According to ML-r²SCAN, the scandium hafnium oxide Sc3HfO4 [Cmmm] has a D(EF) with spin-orbit interaction of 0.403 per eV per atom. According to ML-HSE06+SOC, Zn0.8125Mg0.1875Se/In0.3125Al0.6875As0.3125P0.6875 on GaAs(110) has an estimated band gap Eg of In0.3125Al0.6875As0.3125P0.6875 of 2.02 eV. According to ML-r²SCAN, Y2GeBiPt20 [Pmmm] has a wavelength of the reflectance dip of 509 nm. At the ML-HSE06 level, the potassium lithium bromide K5LiBr6 [C2/m] shows a double refraction of 0.000.